We used a machine-learned model to estimate what the named method would give for every value below; these are not calculations or measurements. Some random noise has been added.

The entry for a single vanadium atom replacing Ge and substitutional N on the Si site on neighbouring sites in SiGe, ordered as zinc blende (the real alloy is random) records the estimated HSE06 neutral-pair binding energy as 2.22 eV.
Note on a complex of one Al atom in place of a host Ge atom and the S_i defect at nearest-neighbour separation in SiGe, ordered as zinc blende (the real alloy is random) (remark: all defects neutral): defect-pair binding energy with estimated HSE06 is 0.5 eV.
This section concerns Ta at an interstitial site next to Pd substituting for Ge in SiGe, whose neutral-pair binding energy (positive when the pair is more stable than its separate neutral parts) in estimated HSE06 is 1.7 eV.
The estimated HSE06 trapping energy (energy released when the neutral cluster binds one more neutral interstitial) for the BiV cluster in germanium after capturing an extra Fe atom between lattice sites is 2.5 eV.
Evaluating the neutral-pair binding energy (positive when the pair is more stable than its separate neutral parts) for Pt on the Ge sublattice with one B atom in an interstitial position as its nearest neighbour in germanium with estimated HSE06 gives 2.1 eV.
For a complex of one vacancy and one Zn and two P on adjoining lattice sites in Si (Fd-3m), the total neutral-cluster binding energy at the estimated HSE06 level of theory is 4.9 eV.
The short answer is that the estimated HSE06 pair binding strength (energy by which the neutral pair lies below its separate neutral constituents) for an extra Li atom between lattice sites paired with the Sr-on-Si substitution at nearest-neighbour distance in silicon is 1.6 eV.
The entry for a defect pair in Ge with a single Ti interstitial next to the Zr_Ge substitutional defect (remark: all defects neutral) records the estimated HSE06 pairwise binding energy as about 2.0 eV.
For Sc occupying one Si site as a nearest neighbour of the Hf_Si substitutional defect in SiGe, ordered as zinc blende (the real alloy is random), we find the estimated HSE06 binding energy (cost of moving the two defects far apart, all species neutral) to be 0.3 eV.
Q: What is the estimated HSE06 neutral binding energy (referenced to the two isolated neutral defects, positive if pairing is favoured) for the C-on-Ge substitution and substitutional Co on the Ge site in adjacent positions in the SiGe, ordered as zinc blende (the real alloy is random) lattice? A: 0.3 eV.
When a single Li atom replacing Ge immediately neighbouring vanadium substituting for Ge in SiGe (F-43m) is treated with estimated HSE06, the pairing energy (isolated neutral defects minus neutral pair, positive if bound) is 1.6 eV.
Result for a single Al interstitial immediately neighbouring a single Y atom replacing Ge in Ge, estimated HSE06 level, binding energy (cost of moving the two defects far apart, all species neutral): about 3.43 eV.
Question: For the first-neighbour pair formed by a substitutional Mg atom and interstitial C in silicon, what is the defect-pair binding energy (all species neutral, positive for attraction) in estimated HSE06? Answer: about 2.60 eV.
In the case of the nearest-neighbour pair of Ta at a site normally held by Ge and an extra O atom between lattice sites in germanium, the pair binding energy (energy of the isolated neutral defects minus that of the neutral pair) from estimated HSE06 is 2.1 eV.
